Estimates, from a fitted model

# ML-estimated band gap [electron-volts]; ML-estimated thermal conductivity [W/m·K]; ML-estimated atomic volume [Å³]; ML-estimated melting temperature [K]; ML-estimated Debye temperature [K]
Ca2NI0.97Cl0.03 (P6_3/mmc, No. 194), 2.85 2.44 23 1700 310
RbCl0.9Br0.1, 7.84 1.92 36 950 160
TlFeCl3, 2.99 0.75 25 760 180
Li2Nb4O11, 3.74 2.84 11.4 1600 480
CsCrGaH2O4F3, 2.40 1.42 14.3 810 260
RbBiTe2, 0.58 0.68 38 1000 160
Al0.9Mn0.1N, 5.06 18.2 10.8 2400 830
Rb0.2K0.8Ga3, 0.63 1.42 25 780 260